Estimated by a model fitted to DFT

When I4/mcm Ta2Si(112) on Pnma GdAlO3(110) is calculated with estimated r2SCAN+rVV10 (remark: this method failed a lab check: work of separation), the ideal work of separation (W<sub>sep</sub>) is 2.4 J/m².
We ran estimated r2SCAN+rVV10 on a cubic V<sub>3</sub>Si (100)/rhombohedral AgScO<sub>2</sub> (01-12) stack (remark: this method failed a lab check: work of separation) and found that its ideal work of separation (W<sub>sep</sub>) is 2.2 J/m².
We ran estimated r2SCAN+rVV10 on a 1T-PdTe<sub>2</sub> (0001)/γ-Sr<sub>2</sub>GeSe<sub>4</sub> (100) stack (remark: this method failed a lab check: work of separation) and found that its ideal work of separation (W<sub>sep</sub>) is 0.4 J/m².